Estimates for ideal, clean interfaces

Compound & Theory & Remark & Interface separation energy [J/m²] \\
\hline
RuAl(110) on Ti-ended Ti2SC(0001) (211 MAX structure) & ML-r2SCAN+rVV10 & this method has passed no lab check, and failed one on pairs that react & 4.8 \\